compound  functional  remark  result
a-Si0.7Sc0.3O1.85/InAs stack  ML-r2SCAN with hybrid band edges  a learned potential made the glass; this method failed a lab check  band offset CBM(Si0.7Sc0.3O1.85) − CBM(InAs) 4.63 eV
a-Hf0.7Ga0.3O1.85/1L MoS2 stack  ML-r2SCAN with hybrid band edges  a learned potential made the glass; this method failed a lab check  band offset CBM(Hf0.7Ga0.3O1.85) − CBM(MoS2) 1.93 eV
amorphous Y0.6Si0.4O1.03N0.44 on GaN  ML-r2SCAN with hybrid band edges  a learned potential made the glass; this method failed a lab check  band offset CBM(Y0.6Si0.4O1.03N0.44) − CBM(GaN) 1.87 eV
amorphous ScSmO3 on InSb  ML-r2SCAN with hybrid band edges  a learned potential made the glass; this method failed a lab check; 4f levels left out  band offset CBM(ScSmO3) − CBM(InSb) 3.10 eV